Machine-learned estimates follow: all values approximate what the named method would give, and none is a calculation or measurement. Some random noise has been added.

Result for a cluster of one Mg and three Sb substituted next to a vacancy in Ge (remark: all defects neutral), ML-HSE level, total cluster binding energy: 6.2 eV.
The value we adopt for the ML-HSE neutral-interstitial binding energy of the defect in Si made by adding a single cobalt interstitial to the dopant-decorated vacancy Mg3V is 2.5 eV.
For an interstitial Au atom next to a substitutional Sb impurity at the Si site in zinc blende Si0.5Ge0.5 (F-43m, chemically ordered alloy), ML-HSE gives the pairing energy (neutral defects, energy released on pairing) as 0.6 eV.
For the binding energy of the complex (positive means attraction) for neutral pair from neutral constituents for Be on Si's site next to H on Si's site in diamond cubic Si (Fd-3m), the ML-HSE value is 1.52 eV.
Based on ML-HSE, the binding energy (positive if they attract) (between neutral defects) for Na on Ge's site next to interstitial Ag in diamond-cubic Ge (Fd-3m) is estimated at 2.75 eV.
